Estimates, from a fitted model

# ML-estimated elastic constant C12 [gigapascals]; ML-estimated polycrystalline bulk modulus [GPa]; ML-estimated Debye temperature [K]; ML-estimated point of fusion [K]
Re₀.₃₈Rh₀.₆₂: 207, 311, 454, 2400
Co₅Si₃: 148, 208, 522, 1600
RhCeGe₅: 53, 98, 287, 1300
Ni₃W: 189, 245, 398, 1700
HgYb₃I₁₁: 7.8, 13.6, 101, 780
In₁₂Tl₂Se₁₉: 22.2, 30.9, 172, 1100
Fe₀.₆₂Ni₀.₃₈ (Fm-3m, #225): 119, 127, 366, 1500
Zn₇Si₂Ag₅: 73, 95, 279, 850
Pt₀.₁₂B₁.₉₇S₀.₈₈: 74, 114, 683, 1600
Sc₁.₁₅Y₂.₈₅: 31.4, 44.4, 253, 1600
CdSb2: 28.9, 34.4, 175, 720
Ni₂HoP₂C: 114, 165, 408, 1600
Nb₀.₀₅Mo₀.₉₅: 163, 261, 448, 2700
Ti₁.₂₁Ni₀.₇₉: 107, 152, 390, 1500
Ti₃Ge: 84, 119, 375, 1900
LiB₂: 49.7, 100, 948, 1700
Hg2O: 35.4, 37.5, 120, 710
TaAg: 134, 164, 266, 1800
YbAl₂.₈₂Ga₀.₁₈: 22.7, 79, 383, 1400
CoSr: 21.4, 24.2, 163, 980
Fe₀.₁₄Ni₀.₈₆: 154, 186, 457, 1600
selenium hexafluoride: 3.35, 6.9, 152, 150
YSi₁.₁₇Ge₀.₅: 54, 83, 396, 1500
AgC₁₂Cl₁₃: 9.5, 11.5, 187, 490
Fe₀.₁₈Ni₀.₈₂: 151, 184, 453, 1600
Al₀.₇₈₄Tl₀.₀₁₆Co₆.₃₂W₀.₈₈: 167, 208, 447, 1500
Rb3SmBr6: 7.9, 12.7, 125, 1000
Ca₂.₉₉Mg₀.₀₁Fe₁.₉₁Al₀.₀₉Si₃O₁₂: 89, 156, 727, 1800
MoNa₂Cl₂O₈: 18.3, 24.4, 280, 580